* B2CuSe (space group Cmcm), neutral copper vacancy defect (Vac_Cu), Cu-rich: ML-r²SCAN formation enthalpy 0.65 eV
* Ti5Ge3N (space group P63/mcm), neutral nitrogen vacancy defect (Vac_N), N-rich: ML-r²SCAN formation enthalpy 3.44 eV
* Ti5Ga4 (space group P63/mcm), neutral Ga vacancy, Ga-rich: ML-r²SCAN formation enthalpy 2.18 eV
* Sc2GaTe (space group P63/mmc), neutral gallium vacancy defect (Vac_Ga), Ga-rich: ML-r²SCAN formation enthalpy 1.83 eV
* AlMnGeO4(TeO4) (space group P31), neutral oxygen vacancy defect (Vac_O), O-rich: ML-HSE formation enthalpy 1.85 eV
* Ga5Ge3 (space group C2/m), neutral germanium vacancy defect (Vac_Ge), Ge-rich: ML-r²SCAN formation enthalpy 0.87 eV
* Sr2GaNbO6 (space group C2/m), neutral O vacancy, O-rich: ML-r²SCAN formation enthalpy 5.82 eV
* IrSi (space group Pnma), neutral Ir vacancy, Ir-rich: ML-r²SCAN formation enthalpy 1.83 eV
* Mo2OsIr2N (space group P3m1), neutral nitrogen vacancy defect (Vac_N), N-rich: ML-r²SCAN formation enthalpy 1.83 eV
* LuB (space group P6/mmm), neutral lutetium vacancy defect (Vac_Lu), Lu-rich: ML-r²SCAN formation enthalpy 3.10 eV
* YNiPb (space group P63mc), neutral Pb vacancy, Pb-rich: ML-r²SCAN formation enthalpy 2.55 eV
* K4Cd4Si2P2O15 (space group Pnma), neutral silicon vacancy defect (Vac_Si), Si-rich: ML-r²SCAN formation enthalpy 13.01 eV
* AgCdLuS3 (space group P-4), neutral Ag vacancy, Ag-rich: ML-r2SCAN+rVV10 formation enthalpy 0.94 eV
* ordered Ga0.25In1.75O3 (space group R-3), neutral oxygen vacancy defect (Vac_O), O-rich: ML-HSE formation enthalpy 4.00 eV
* ordered Ba0.25Ca0.75O (space group P-3m1), neutral oxygen vacancy defect (Vac_O), O-rich: ML-r2SCAN+rVV10 formation enthalpy 6.58 eV
* ScHfSi (space group Ima2), neutral Si vacancy, Si-rich: ML-r²SCAN formation enthalpy 3.49 eV
* Ba2SmMgN3 (space group Pnma), neutral nitrogen vacancy defect (Vac_N), N-rich: ML-r²SCAN formation enthalpy 2.34 eV
* CuPtPS2 (space group Cmc21), neutral P vacancy, P-rich: ML-r²SCAN formation enthalpy 2.91 eV
* Mg5Zr10Te2Se3 (space group P2/m), neutral Se vacancy, Se-rich: ML-r²SCAN formation enthalpy 3.94 eV
* BaSrMg2Ta2N6 (space group P-1), neutral N vacancy, N-rich: ML-r²SCAN formation enthalpy 3.75 eV
* ordered Mg0.5Zn0.5O (space group Pmc21), neutral magnesium vacancy defect (Vac_Mg), Mg-rich: ML-r²SCAN formation enthalpy 9.08 eV
* CaAu2Ge4 (space group P42/mnm), neutral Ge vacancy, Ge-rich: ML-GGA-PBEsol formation enthalpy 0.44 eV
* U2Pt2Hg (space group P4/mbm), neutral U vacancy, U-rich: ML-r²SCAN formation enthalpy 2.56 eV
* Tl2Pb2Se3 (space group R-3m), neutral selenium vacancy defect (Vac_Se), Se-rich: ML-r²SCAN formation enthalpy 2.27 eV